Surrogate-model predictions

With ML-HSE06, we obtain for a N interstitial adjacent to H in an interstitial position (N_i–H_i) in 2H-AlN (remark: shallow levels aren't counted) a (0/2−) charge transition level above the VBM of 4.27 eV.
Calculations on O on the Si site adjacent to C on the Si site (O_Si–C_Si) in zinc-blende SiGe (F-43m) (modeled as an ordered alloy) with ML-predicted HSE06 yield a binding energy of the complex ((C_Si–O_Si) (q = +1) from C_Si (q = 0) + O_Si (q = +1), positive means attraction) of 0.36 eV.
Calculations on B on Mg's site next to interstitial Mg in MgO (Fm-3m) with estimated HSE06 yield a binding energy of the complex ((B_Mg–Mg_i) (q = -2) from B_Mg (q = -2) + Mg_i (q = 0), positive means attraction) of 4.13 eV.
Calculations on Cu in an interstitial position adjacent to Nb on the Si site (Cu_i–Nb_Si) in HfSiO4 (I41/amd) with estimated HSE06 (remark: shallow levels aren't counted) yield a (+/0) charge transition level above the VBM of 4.76 eV.
Calculations on an O interstitial adjacent to Be in an interstitial position (O_i–Be_i) in o-HfO2 (Pca21) with ML-predicted HSE06 (remark: shallow levels aren't counted) yield a (2−/4−) charge transition level above the VBM of 5.66 eV.
With ML-HSE06, we obtain for C on O's site next to Te on O's site in Cu2O (Pn-3m) a binding energy of the complex (E_F at the VBM, positive means attraction) of 1.52 eV.
With ML-HSE06, we obtain for H in an interstitial position adjacent to Zn on the Sn site (H_i–Zn_Sn) in α-SnO a binding energy of the complex (neutral defects, positive means attraction) of 0.85 eV.
Calculations on an Al monovacancy adjacent to Lu on the Al site (V_Al–Lu_Al) in corundum (Al2O3) with ML-predicted HSE06 yield a binding energy of the complex ((Lu_Al–V_Al) (q = +3) from Lu_Al (q = +1) + V_Al (q = +2), positive means attraction) of 0.35 eV.